Surrogate-model predictions

Compound, Case, Theory, Result
m-HfO2, Te_O-Ca_Hf, ML-predicted hybrid DFT (HSE06), binding energy for (Ca_Hf–Te_O)^{••} from Ca_Hf′′ + Te_O^{••••} (> 0 is attractive) 2.99 eV
4H-SiC, Sc_Si-Cl_C, ML-estimated hybrid DFT (HSE06), binding energy for (Cl_C–Sc_Si)′′ from Cl_C′ + Sc_Si′ (> 0 is attractive) 0.78 eV